Machine-learning estimates, not calculations

We ran surrogate HSE06 on a complex of Al substituting for Hf and an extra, interstitial Be atom in polar orthorhombic HfO2 (remark: shallow levels aren't counted) and found that its +2/+1 ionization level above the VBM is 0.38 eV. When substitutional Ge on the Cd site and one Ni atom in place of a host Cd atom on neighbouring sites in zinc-blende CdTe [F-43m] is calculated with surrogate HSE06 (remark: shallow levels aren't counted), the +2/0 thermodynamic level (from VBM) is 0.8 eV. We ran estimated HSE06 on Si on Ga's site next to a vacancy of N in wurtzite GaN (remark: shallow levels aren't counted) and found that its (+2/+1) level measured from the valence band maximum is 2.43 eV. When a zirconium atom occupying a gallium site beside substitutional gallium on the arsenic sublattice in zinc-blende GaAs is calculated with ML-HSE06 (remark: shallow levels aren't counted), the ε(0/-1) above the valence band maximum is 0.42 eV. When substitutional Hf on the Zr site in the first coordination shell of one Cl atom in an interstitial position in baddeleyite (ZrO2) is calculated with surrogate HSE06, the complex binding energy for total charge +1 is 0.04 eV. When As on Ge's site next to Mg on Ge's site in rutile GeO2 [P42/mnm] is calculated with estimated HSE06 (remark: shallow levels aren't counted), the 0/-1 level relative to the VBM is 0.85 eV. We ran surrogate HSE06 on the Ge_In-Ti_In pair in zinc-blende InP [F-43m] and found that its binding energy of the neutral pair is -0.03 eV. We ran estimated HSE06 on interstitial Mn carrying total charge +4 in cuprite Cu2O and found that its migration barrier is 0.8 eV. When a nearest-neighbor pair of a Fe_i interstitial and S substituting for N in β-Si3N4 is calculated with ML-HSE06, the binding energy of the pair in charge state -2 is 1.15 eV. When one As atom in place of a host O atom and one N atom in an interstitial position side by side in beta-Ga2O3 is calculated with ML-HSE06, the reaction energy gain for As_O(-1) + N_i(-1) → As_O–N_i(-2) is -0.22 eV. When In interstitial carrying total charge +1 in SiC (4H) is calculated with ML-HSE06, the migration barrier is 2.17 eV. We ran estimated HSE06 on a K interstitial next to interstitial Mn in diamond-cubic Ge [Fd-3m] and found that its defect-pair binding energy for K_i(+1) + Mn_i(0) + e⁻ → K_i–Mn_i(0) is 0.33 eV. We ran ML-estimated HSE06 on the O_N-Sn_B pair in BN [F-43m] (remark: shallow levels aren't counted) and found that its 0/-2 level below the conduction band minimum is 0.34 eV. We ran ML-estimated HSE06 on a N_i interstitial next to interstitial sodium in diamond cubic Si [Fd-3m] and found that its binding energy at E_F = the conduction band's bottom is 1.2 eV. We ran surrogate HSE06 on the nearest-neighbour configuration of a vacant Al site and a vacancy on the Al sublattice in theta-Al2O3 [C2/m] and found that its neutral binding energy is 1.12 eV. When Te(i) with charge 0 in orthorhombic Si2N2O is calculated with ML-HSE06, the long-range migration barrier is 0.75 eV.